Output of a DFT surrogate for materials that may not exist (not calculations).

When V$_6$InGaGe$_2$ (Cm) is calculated with ML-DFT (r2SCAN), the plasma frequency is 1.51 eV.

We ran ML-DFT (r2SCAN) on CuAg$_3$In (P4/nmm) and found that its plasma frequency is 7.73 eV.

We ran ML-DFT (r2SCAN) on Ca$_3$Pd$_3$Ag (C2/m) and found that its plasma frequency is 3.47 eV.

When Sr$_6$Zr$_{16}$Ga$_3$Ir$_3$N$_{14}$O$_3$ (Cm) is calculated with ML-r2SCAN+rVV10, the plasma frequency is 2.34 eV.

We ran ML-DFT (r2SCAN) on Ti2PdPtAl2 (P-6m2) and found that its plasma frequency is 3.59 eV.

When MgAl$_6$Zn (P4/mmm) is calculated with ML-DFT (r2SCAN), the plasma frequency is 9.52 eV.

We ran ML-DFT (r2SCAN) on Tl$_3$Cu$_4$O$_8$ (R$\bar{3}$c) and found that its plasma frequency is 1.39 eV.

We ran ML-r2SCAN, from the Fermi surface on Gd$_3$Ti$_8$BiO$_{16}$ (P4/nmm) and found that its mean plasma frequency is 1.46 eV.